Compound, Symmetry, Method, vt [km/s]
Cd2Nd2Sc, P4/mbm, ML-r2SCAN, 1.82